Please note that all values here are machine-learned estimates of the indicated method's results, not actual calculations or measurements. Some random noise has been added.

We report the surrogate HSE06 binding energy (drop in energy from two distant neutral defects to one neutral pair) for one Mg atom in place of a host Ge atom with interstitial Au as its nearest neighbour in SiGe, ordered as zinc blende (the real alloy is random) as 3.56 eV.
Estimated binding energy (cost of moving the two defects far apart, all species neutral) for Br substituting for Si as a nearest neighbour of Sr at a site normally held by Ge in SiGe (surrogate HSE06): 3.27 eV.
Surrogate r2SCAN work of adhesion (energy per area to part the interface into relaxed surfaces, leaving the impurity where the energy is lower) for rock salt-type HfN(110) coated with Au(111), with 6.9e14 Cl atoms per square centimetre at the boundary (remark: not checked against measurements): about 0.12 J/m².
In the surrogate r2SCAN description of an interface between TaC and Ge(110) containing As at a site normally held by Ge (remark: an idealized interface), the interface segregation energy (lowest-energy interface site minus semiconductor bulk site) is -1.35 eV.
For interstitial F at the interface of Si(111) with an overlayer of HfN (remark: an idealized interface), we find the surrogate r2SCAN best-site segregation energy (interface minus semiconductor interior) to be -2.7 eV.
In surrogate HSE06, the complex binding energy (sum of the two neutral formation energies minus that of the neutral pair) associated with O on the P sublattice paired with Zr occupying one In site at nearest-neighbour distance in zinc-blende InP is 0.9 eV.
Turning to Au(001) bonded to Si-ended FeSi-type CoSi(111) with a sheet density of 1.1e15 N atoms per cm² in between (remark: this method has passed no lab check, and failed one on pairs that react), the surrogate r2SCAN+rVV10 work of separation amounts to 1.1 J/m².
Method: surrogate HSE06; property: neutral-pair binding energy; structure: B at a site normally held by Ge next to Pd at a site normally held by Ge in SiGe, ordered as zinc blende (the real alloy is random); value: 0.0 eV.
What does surrogate r2SCAN+rVV10 give for the relaxed work of separation of the Pd(111)/olivine-type BeAl2O4(100) junction incorporating an amount of Cl equivalent to 0.36 ML (remark: this method failed a lab check: a work of adhesion's change between two substrates)? 0.9 J/m2.
Density functional theory with surrogate r2SCAN puts the interface segregation energy (lowest-energy interface site minus semiconductor bulk site) for substitutional Be on the Si site placed at the Zr5Si3-on-Si(111) interface (remark: an idealized interface) at -1.4 eV.
When Ta on the Ga sublattice immediately neighbouring a single As atom replacing P in GaP (F-43m) is treated with surrogate HSE06, the binding energy (separated minus paired, all defects neutral) is 0.42 eV.
Method: surrogate r2SCAN; property: segregation energy (best interface site versus semiconductor bulk, negative values favour pile-up); structure: one In atom in place of a host Si atom at the Si(001) face beneath a layer of Sc (hcp) (remark: an idealized interface); value: -1.4 eV.
Next is the ZrB12/Si(110) heterointerface hosting substitutional Bi on the Si site (remark: an idealized interface), where surrogate r2SCAN puts the best-site segregation energy (interface minus semiconductor interior) at about -0.1 eV.
The surrogate r2SCAN+rVV10 data give the interfacial work of separation for Sn(100)/LiTaO3(11-20) (lithium niobate structure) with 1/4 ML of O between film and substrate (remark: this method failed a lab check: a work of adhesion's change between two substrates) as 1.02 J/m².
For aluminium diboride-type ScB2(10-11) coated with RuAl(110), with 7.2 atoms/nm² of O at the boundary (remark: this method has passed no lab check, and failed one on pairs that react), the relaxed interfacial work of separation at the surrogate r2SCAN+rVV10 level of theory is about 1.1 J/m2.
Estimated pair stabilization energy (energy saved by combining two neutral defects into a neutral complex) for a complex of one Zr atom in an interstitial position and the P-on-N substitution at nearest-neighbour separation in bulk hexagonal BN (surrogate HSE06): 1.48 eV.
